Rough figures, taken from calculations and perturbed at random

Crystal & Space group & Case & Theory & Remark & Result \\
\hline
monoclinic HfO2 & P21/c & Ba on Hf's site next to Ca on Hf's site & approximate DFT-HSE06 & the host may rearrange around Ba_Hf–Ca_Hf(+1); a lower state of Ba_Hf–Ca_Hf(+1) may be missing; the host may rearrange around Ba_Hf(+1); a lower state of Ba_Hf(+1) may be missing; the host may rearrange around Ca_Hf(0) & complex binding energy (> 0 is attractive) for (Ba$_{Hf}$-Ca$_{Hf}$)$^{•}$ formed from Ba$_{Hf}^{•}$ + Ca$_{Hf}^{×}$ 1.52 eV \\
ordered Hf$_{0.5}$Zr$_{0.5}$O$_{2}$ & No. 7 & Ga$_{Hf}$-Y$_{Hf}$ associate, atomically ordered alloy & approximate DFT-HSE06 & the host may rearrange around Ga_Hf–Y_Hf(0) & complex binding energy (> 0 is attractive) for (Ga$_{Hf}$-Y$_{Hf}$)$^{×}$ formed from Ga$_{Hf}^{×}$ + Y$_{Hf}^{×}$ 1.1 eV \\
4H-SiC & No. 186 & Cl$_{C}$-Mg$_{Si}$ associate & approximate DFT-HSE06 & - & complex binding energy (> 0 is attractive) for (Cl$_{C}$-Mg$_{Si}$)$^{×}$ formed from Cl$_{C}^{••}$ + Mg$_{Si}$′′ 3.56 eV \\
Si-I & - & Au$_{Si}$-Sb$_{Si}$ associate & approximate DFT-HSE06 & - & complex binding energy (> 0 is attractive) for (Au$_{Si}$-Sb$_{Si}$)$^{•}$ formed from Au$_{Si}^{×}$ + Sb$_{Si}^{•}$ 0.72 eV \\
wurtzite GaN & No. 186 & B$_{Ga}$-F$_{N}$ associate & approximate DFT-HSE06 & - & complex binding energy (> 0 is attractive) for (B$_{Ga}$-F$_{N}$)$^{••}$ formed from B$_{Ga}^{×}$ + F$_{N}^{••}$ 1.25 eV \\